# Predictions of a model fitted to DFT (not simulated directly)

Within ML-r2SCAN+rVV10, a-Ge$_{0.77}$Si$_{0.23}$ (remark: a learned potential made the glass) is found to have a formation energy of 0.19 eV/atom. Fe$_{0.79}$Al$_{0.12}$B$_{0.09}$ metallic glass was studied in ML-r²SCAN (remark: a learned potential made the glass), where its formation energy equals 0.02 eV/atom. Within ML-r2SCAN+rVV10, a-Zn-In-Ta-Si-O (cation ratio Zn:In:Ta:Si = 63:15:14:8) (remark: a learned potential made the glass) is found to have a formation energy of -2.05 eV/atom. a-Zn$_{0.72}$Al$_{0.15}$Hf$_{0.13}$O$_{1.205}$ was studied in ML-r2SCAN+rVV10 (remark: a learned potential made the glass), where its formation energy equals -2.20 eV/atom. amorphous Ba46Si42Ti7Ge5 oxide was studied in ML-r2SCAN+rVV10 (remark: a learned potential made the glass), where its formation energy equals -3.14 eV/atom. amorphous Zn68W19Bi13 oxide was studied in ML-r2SCAN+rVV10 (remark: a learned potential made the glass), where its formation energy equals -1.75 eV/atom. Within ML-r2SCAN+rVV10, a-Al$_{0.54}$Ti$_{0.27}$Bi$_{0.19}$O$_{1.635}$ (remark: a learned potential made the glass) is found to have a formation energy of -2.91 eV/atom. Within ML-r²SCAN, Zr$_{0.66}$Ta$_{0.34}$ metallic glass (remark: a learned potential made the glass) is found to have a formation energy of 0.18 eV/atom. a-Si$_{0.46}$Mg$_{0.42}$Y$_{0.12}$O$_{1.52}$ was studied in ML-r2SCAN+rVV10 (remark: a learned potential made the glass), where its formation energy equals -3.11 eV/atom. Within ML-r2SCAN+rVV10, a-Si$_{0.21}$Sb$_{0.16}$Te$_{0.38}$S$_{0.25}$ (remark: a learned potential made the glass) is found to have a formation energy of -0.24 eV/atom. Within ML-r2SCAN+rVV10, amorphous B17Si32N35O16 at 2.310 g/cm³ (remark: a learned potential made the glass) is found to have a formation energy of -1.22 eV/atom. a-SiPO$_x$N$_y$ (Si:P = 96:4, O:N = 67:33) was studied in ML-r2SCAN+rVV10 (remark: a learned potential made the glass), where its formation energy equals -2.20 eV/atom. Within ML-r2SCAN+rVV10, a-Ag$_{0.18}$Sb$_{0.11}$Te$_{0.71}$ (remark: a learned potential made the glass) is found to have a formation energy of 0.06 eV/atom. Within ML-r2SCAN+rVV10, a-Zn$_{0.63}$Si$_{0.24}$W$_{0.13}$O$_{1.5}$ (remark: a learned potential made the glass) is found to have a formation energy of -2.12 eV/atom. Within ML-r2SCAN+rVV10, a-Ge$_{0.12}$As$_{0.17}$Te$_{0.71}$ (remark: a learned potential made the glass) is found to have a formation energy of 0.10 eV/atom. Within ML-r2SCAN+rVV10, a-B$_{0.25}$O$_{0.62}$H$_{0.13}$ (mass density 1.725 g cm⁻³) (remark: a learned potential made the glass) is found to have a formation energy of -2.07 eV/atom. Within ML-r2SCAN+rVV10, a-Sn$_{0.59}$Ta$_{0.22}$Al$_{0.13}$W$_{0.06}$O$_{2.105}$ (remark: a learned potential made the glass) is found to have a formation energy of -2.24 eV/atom. Within ML-r2SCAN+rVV10, amorphous Al49Nb38La13 oxide (remark: a learned potential made the glass) is found to have a formation energy of -3.15 eV/atom. amorphous Ga74In17Ba9 oxide was studied in ML-r2SCAN+rVV10 (remark: a learned potential made the glass), where its formation energy equals -2.06 eV/atom. a-Si-H (26 at.% H, balance Si, mass density 1.891 g cm⁻³) was studied in ML-r2SCAN+rVV10 (remark: a learned potential made the glass), where its formation energy equals 0.23 eV/atom. amorphous Ta42Si38N20 oxide was studied in ML-r2SCAN+rVV10 (remark: a learned potential made the glass), where its formation energy equals -2.79 eV/atom. Within ML-r2SCAN+rVV10, a-Ti$_{0.57}$La$_{0.38}$Si$_{0.05}$O$_{1.81}$ (remark: a learned potential made the glass) is found to have a formation energy of -3.53 eV/atom. Co$_{0.59}$Ta$_{0.05}$B$_{0.36}$ metallic glass was studied in ML-r²SCAN (remark: a learned potential made the glass), where its formation energy equals -0.07 eV/atom. Within ML-r2SCAN+rVV10, a-Ge$_{0.51}$Sn$_{0.28}$Ga$_{0.21}$O$_{1.895}$ (remark: a learned potential made the glass) is found to have a formation energy of -1.74 eV/atom.